Estimated by a model fitted to DFT

ML-estimated r2SCAN+rVV10 predicts that a cubic Ir2P (110)/cubic LaSn3 (110) stack has a work of separation of 2.52 J/m².
ML-estimated r2SCAN+rVV10 gives a hexagonal Nd (0001)/monoclinic ZrO2 (110) stack (remark: this method failed a lab check: work of separation) a work of separation of 1.65 J/m².